Properties predicted by machine learning for real and hypothetical materials (not first-principles results)

- Pb4PdP2Se8 (space group P1): ML-r²SCAN+rVV10 and r²SCAN total infrared intensity 4057 km/mol
- LiNd2HO3 (space group Immm): ML-DFT (r2SCAN) total infrared intensity 7549 km/mol
- Rb4Ca3Au2S6 (rubidium calcium gold sulfide) (space group P21/c): ML-DFT (r2SCAN) total infrared intensity 3273 km/mol
- LiGaSi2O6 (space group P2/m): ML-DFT (r2SCAN) total infrared intensity 7348 km/mol
- CaThI6 (space group Pmma): ML-r²SCAN+rVV10 and r²SCAN total infrared intensity 1130 km/mol
- CsI3 (caesium triiodide) (space group Pnma): ML-r²SCAN+rVV10 and r²SCAN total infrared intensity 226 km/mol
- Mg2Ga2O5 (space group Pbam): ML-DFT (r2SCAN) total infrared intensity 5478 km/mol
- CsHf2Sb3O12 (space group R-3c): ML-DFT (r2SCAN) total infrared intensity 16660 km/mol
- Fe4Ag4SbP7O28 (space group P21): ML-r²SCAN+U and HSE06 total infrared intensity 32465 km/mol
- YBiAu2S4 (yttrium bismuth gold sulfide) (space group P21/m): ML-r²SCAN+rVV10 and r²SCAN total infrared intensity 2931 km/mol
- SrMgCr2O8 (strontium magnesium chromium oxide) (space group P-3m1): ML-DFT (r2SCAN) total infrared intensity 8005 km/mol
- Li3AsSe2S2 (space group Pmn21): ML-DFT (r2SCAN) total infrared intensity 2108 km/mol
- PKU-5 (Al4B6O15): ML-DFT (r2SCAN) total infrared intensity 22642 km/mol
- Ca8Ge11OsO32 (space group C2/m): ML-DFT (r2SCAN) total infrared intensity 26057 km/mol
- Sr2PbZrO6 (strontium lead zirconium oxide) (space group P21/c): ML-r²SCAN and HSE06 total infrared intensity 10334 km/mol
- NaCu3Zr2O6 (sodium copper zirconium oxide) (space group C2/m): ML-DFT (r2SCAN) total infrared intensity 8208 km/mol
- SrSn3GePb2S8 (space group C2): ML-r²SCAN+rVV10 and r²SCAN total infrared intensity 8961 km/mol
- K2CsAlH6 (potassium cesium aluminum hydride) (space group R-3m): ML-DFT (r2SCAN) total infrared intensity 14352 km/mol
- Na9Cu7O8 (space group Amm2): ML-DFT (r2SCAN) total infrared intensity 5483 km/mol
- CuCo4InS8 (space group F-43m): ML-r²SCAN+rVV10 and r²SCAN total infrared intensity 595 km/mol
- ScGeN2 (space group Pna21): ML-DFT (r2SCAN) total infrared intensity 4618 km/mol
- LaCu2(SO4)4 (space group C2/m): ML-r²SCAN and HSE06 total infrared intensity 18564 km/mol
- Y2W3O12 (yttrium tungstate) (space group Pmc21): ML-DFT (r2SCAN) total infrared intensity 14277 km/mol
- BaSrSb2P2O12 (space group P312): ML-DFT (r2SCAN) total infrared intensity 11707 km/mol